Machine-learning estimates, not calculations

estimated r²SCAN+rVV10 run on TiH2 (112) (I4/mmm)/WB (001) (I4_1/amd) interface finished: work of separation W_sep = 3.11 J m-2
estimated r²SCAN+rVV10 run on I4/mmm Sr4As2O(001) on Fm-3m Ar(111) finished: work of separation W_sep = 0.11 J m-2
estimated r²SCAN+rVV10 run on NbAu2 (11-20) (P6/mmm)/Au (100) (Fm-3m) interface finished: work of separation W_sep = 3.07 J m-2
estimated r²SCAN+rVV10 run on Cr2AlC (10-10) (P6_3/mmc)/AgBr (110) (Fm-3m) interface (remark: this method failed a lab check: work of separation) finished: work of separation W_sep = 0.94 J m-2
estimated r²SCAN+rVV10 run on Nb2O5 (100) (C2/c)/SnSe (100) (Pnma) interface finished: work of separation W_sep = 0.37 J m-2
estimated r²SCAN+rVV10 run on PtS (101) (P4_2/mmc)/AgYTe2 (101) (P-42_1m) interface finished: work of separation W_sep = 1.58 J m-2
estimated r²SCAN+rVV10 run on Nb3Ge (110) (Pm-3n)/SrWO4 (112) (I4_1/a) interface (remark: this method failed a lab check: work of separation) finished: work of separation W_sep = 1.59 J m-2
estimated r²SCAN+rVV10 run on MoC (11-20) (P-6m2)/Rh (111) (Fm-3m) interface finished: work of separation W_sep = 4.75 J m-2
estimated r²SCAN+rVV10 run on Fe (110) (Im-3m)/Ta2O5 (111) (C2/c) interface (remark: this method failed a lab check: work of separation) finished: work of separation W_sep = 1.5 J m-2
estimated r²SCAN+rVV10 run on K (100) (Im-3m)/PbS (100) (Fm-3m) interface (remark: this method failed a lab check: work of separation) finished: work of separation W_sep = 0.39 J m-2
estimated r²SCAN+rVV10 run on SrTl (111) (Pm-3m)/HfIr3 (111) (Pm-3m) interface finished: work of separation W_sep = 2.92 J m-2
estimated r²SCAN+rVV10 run on I4/m Zr5Te4(100) on R-3c PrAlO3(01-12) (remark: this method failed a lab check: work of separation) finished: work of separation W_sep = 0.77 J m-2
estimated r²SCAN+rVV10 run on Nb2Se9 (001) (P-1)/NaInSe2 (10-14) (R-3m) interface finished: work of separation W_sep = 0.34 J m-2
estimated r²SCAN+rVV10 run on P-3m1 La2O3(0001) on I222 Ag2BaSnS4(010) finished: work of separation W_sep = 0.74 J m-2
estimated r²SCAN+rVV10 run on Ru(0001) on TiAl-ended Ti3AlC(111) (antiperovskite structure) (remark: this method has passed no lab check, and failed one on pairs that react) finished: work of separation W_sep = 5.37 J m-2
estimated r²SCAN+rVV10 run on LiTl (111) (Pm-3m)/Ba5Nb4O15 (0001) (P-3m1) interface (remark: this method failed a lab check: work of separation) finished: work of separation W_sep = 1.42 J m-2
estimated r²SCAN+rVV10 run on HfTe2 (0001) (P-3m1)/ScTe (10-10) (P6_3/mmc) interface finished: work of separation W_sep = 0.24 J m-2
estimated r²SCAN+rVV10 run on CrSb (10-10) (P6_3/mmc)/PdGe (111) (Pnma) interface finished: work of separation W_sep = 1.46 J m-2
estimated r²SCAN+rVV10 run on HoTl (100) (Pm-3m)/HfSe2 (0001) (P-3m1) interface (remark: this method failed a lab check: work of separation) finished: work of separation W_sep = 1.69 J m-2
estimated r²SCAN+rVV10 run on Tm (0001) (P6_3/mmc)/LuIr2 (111) (Fd-3m) interface finished: work of separation W_sep = 4.44 J m-2
estimated r²SCAN+rVV10 run on P42/mnm Ti2N(210) on Fm-3m Rh(100) finished: work of separation W_sep = 5.3 J m-2
estimated r²SCAN+rVV10 run on ScAuSn (110) (F-43m)/LuN (100) (Fm-3m) interface finished: work of separation W_sep = 1.38 J m-2
estimated r²SCAN+rVV10 run on YZn (100) (Pm-3m)/Pd20Te7 (11-20) (R-3) interface finished: work of separation W_sep = 3.57 J m-2
estimated r²SCAN+rVV10 run on CaSnO3 (100) (Pnma)/RbCl (110) (Fm-3m) interface finished: work of separation W_sep = 0.53 J m-2